Properties predicted by machine learning for possibly hypothetical materials (not first-principles results):

Compound	Space group	Functional	Remark	Top optical phonon [cm⁻¹]
Gd4Lu2Se18W3	P21	ML-r²SCAN+U	without LO-TO splitting	284
Cr5CuSe8	F-43m	ML-r2SCAN	without LO-TO splitting	278
RbTe5Y4	P63/mcm	ML-HSEsol	without LO-TO splitting	192
SrZnGe	P63/mmc	ML-r2SCAN	without LO-TO splitting	208
CMgMn2Ru	P4/mmm	ML-r2SCAN	without LO-TO splitting	714
BaFeO4	Cmcm	ML-r²SCAN+U	without LO-TO splitting	907
Al2B4Ni9O18	R-3c	ML-r²SCANh	without LO-TO splitting	1243
AtIO12Rh2Sr2	P-1	ML-r2SCAN	without LO-TO splitting	705
AgAsRb2	Cmcm	ML-r²SCAN+rVV10	without LO-TO splitting	215
Sc3P6N7O14	Cm	ML-r²SCAN+U	without LO-TO splitting	1392
BaH8Hf2O6P2	P-1	ML-r²SCAN+rVV10	without LO-TO splitting	3173
GeMg2P4Ti	I-4	ML-r2SCAN	without LO-TO splitting	407
Al2AsSb	P-4m2	ML-r²SCAN+rVV10	without LO-TO splitting	365
Ba2Ag2SeS2	C2/m	ML-r²SCAN+rVV10	without LO-TO splitting	251
Al6Ba4SSe12	P-3	ML-r2SCAN	without LO-TO splitting	463
Ba2Sn4O9F2	C2/m	ML-r2SCAN	without LO-TO splitting	711